Cd2Te3Zn (Cc, monoclinic), Rh_Cd | an ML model of the study of a defect (r2SCAN+rVV10, against HSE06's band edges) (remark: further charges may be stable) | defect formation energy (DFE) with E_F at the center of the band gap, under defect-favoring growth conditions 1.64 eV
a-As48Se8S44 (at.%) | ML-hybrid DFT (HSE06) (remark: a learned potential made the glass) | estimated E_g excluding tail states 2.42 eV
CdMgPN3 (Cc) | ML-DFT (r2SCAN) | estimated band gap 2.58 eV
KNb0.5Sb0.5O3/barium stannate interface, pseudomorphic on GdScO3(001) | an ML model of a dielectric-dependent hybrid+SOC (remark: this method failed a lab check) | valence-band edge of the first layer above that of the second layer 0.16 eV
C9H15NO (P21) | ML-r2SCAN, quasi-harmonic to first order | α_V/3 at 300 K (r2SCAN) 25.6 ppm/K
Ca4Cu2MgS3Se4 (P2_12_12_1, orthorhombic), 300 K | ML-DFT (r2SCAN) | lattice thermal conductivity κ_l in the absence of isotopic disorder 1.32 W/mK
CEr2Te (R-3m, rhombohedral), (0001) surface | ML-r2SCAN+rVV10 | workfunction 5.21 eV
a-Ta0.49Hf0.27Si0.24O0.27N1.317 | ML-r2SCAN with HSE06's shift (remark: a learned potential made the glass; this method failed a lab check) | estimated Tauc-plot optical bandgap 3.02 eV
BiCClN2 (P2_1/m, monoclinic), 300 K | ML-DFT (r2SCAN) | lattice thermal conductivity κ_l in the absence of isotopic disorder 2.06 W/mK
SbON (P21/c), O on N's site | ML-hybrid DFT (HSE06) (remark: further charges may be stable) | (+/0) thermodynamic transition level above the valence band edge 1.42 eV
a-Ge24Se37S39 (at.%) | ML-DFT (r2SCAN) (remark: a learned potential made the glass) | low-frequency dielectric constant 6.39
4H-SiC with an amorphous Ca0.6Hf0.4O1.4 overlayer | ML-r2SCAN with hybrid band edges (remark: a learned potential made the glass; this method failed a lab check) | conduction band discontinuity (insulator minus the semiconductor) 0.06 eV
MgO6SiSn2 (P2_1/c, monoclinic) | ML-hybrid DFT (HSE06) | ε_inf 3.95
BiScS3 (Pnma) | an ML model of an optimally tuned hybrid with spin-orbit coupling | estimated band gap 2.15 eV
Ba2Ge4Pd5 (Cmce, orthorhombic), (110) surface | ML-DFT (r2SCAN) | workfunction 3.16 eV
CuPdS2 (Cm, monoclinic), (100) surface | ML-DFT (r2SCAN) | surface energy 0.47 J/m^2
magnesium metasilicate (MgSiO3) (P6_3/mmc, hexagonal) | ML-DFT (r2SCAN) | high-frequency dielectric constant ε_∞ (r2SCAN) 2.99
Sr6Rh2Sb (Immm) | ML-DFT (r2SCAN) | plasma frequency ω_p 1.78 eV
CoZr/amorphous hafnium oxide stack | ML-DFT (r2SCAN) (remark: a learned potential made the glass) | unrelaxed W_sep 3.34 J/m^2
Si0.75Ge0.25/Si0.34375Ge0.65625 on Hg0.125Mg0.875S(001) | ML-HSE06+SOC (remark: this method failed a lab check) | conduction-band edge of the second layer above that of the first layer 0.36 eV
BGaO3 (Amm2, orthorhombic) | ML-DFT (LDA) | K_0 151 GPa
Ca2H2O4 (R-3m, rhombohedral) | ML-DFT (r2SCAN) | valence-band hole effective mass 2.89 m_0
LiMo3O10Rb (Pnma, orthorhombic), 300 K | ML-DFT (r2SCAN) | lattice thermal conductivity κ_l in the absence of isotopic disorder 1.30 W/mK
K3IrTe (Cmcm) | ML-DFT (r2SCAN) | ΔE_f -0.43 eV/atom